Approximate values from a learned model for real and hypothetical materials

MnCrPO₆ [P4₂nm] by ML-r2SCAN+U -> heat of formation -2.2 eV per atom
LiAgHgGeS₄ [P2₁] by ML-DFT-r2SCAN -> heat of formation -0.6 eV per atom
V₂GaGe₂ [Cmce] by ML-DFT-r2SCAN -> heat of formation -0.2 eV per atom
La₃Ca₂TaO₉ [P2₁/c] by ML-DFT-r2SCAN -> heat of formation -3.5 eV per atom
Li₃LaGdNb₁₉O₃₂ [P1] by ML-DFT-r2SCAN -> heat of formation -2.6 eV per atom
Mn₂PtTe [I4/mmm] by ML-r2SCAN+rVV10 -> heat of formation -0.4 eV per atom
N3S4Cu2F [P21/c] by ML-r2SCAN+rVV10 -> heat of formation -0.1 eV per atom
Ca₂Nb₂V₂WO₁₅ [Imm2] by ML-DFT-r2SCAN -> heat of formation -2.8 eV per atom
Cr₂NiPdPt₂ [Imm2] by ML-DFT-r2SCAN -> heat of formation -0.2 eV per atom
CuZn₂ [P-6m2] by ML-DFT-r2SCAN -> heat of formation -0.1 eV per atom
MgZrScFe₅Cu₁₀ [I4mm] by ML-DFT-r2SCAN -> heat of formation 0.0 eV per atom
Mg₂InN [P6₃/mmc] by ML-DFT-r2SCAN -> heat of formation -0.6 eV per atom
Ta8Rh [I4/mmm] by ML-DFT-r2SCAN -> heat of formation -0.2 eV per atom
Ti₆Fe₅In₂ [Cmmm] by ML-DFT-r2SCAN -> heat of formation -0.2 eV per atom
PoS2 [P21] by ML-r2SCAN+rVV10 -> heat of formation 0.0 eV per atom
MoP3O9 [Cc] by ML-r2SCAN+U -> heat of formation -2.3 eV per atom
ScV₂O₆ [Cm] by ML-r2SCAN+U -> heat of formation -2.8 eV per atom
Sc₃ZrO [Cm] by ML-DFT-r2SCAN -> heat of formation -1.3 eV per atom
SrZrTeO₆ [Cm] by ML-DFT-r2SCAN -> heat of formation -2.5 eV per atom
GaSiCN [P3m1] by ML-DFT-r2SCAN -> heat of formation -0.6 eV per atom
LiBa₃Mg [Pmc2₁] by ML-DFT-r2SCAN -> heat of formation 0.0 eV per atom
Cs₂TaSeBr₅ [Pm] by ML-r2SCAN+rVV10 -> heat of formation -1.5 eV per atom
NdMo₂Ti₁₀ [Immm] by ML-DFT-r2SCAN -> heat of formation 0.0 eV per atom
Zr₅NiSb₃ [P6₃/mcm] by ML-DFT-r2SCAN -> heat of formation -0.8 eV per atom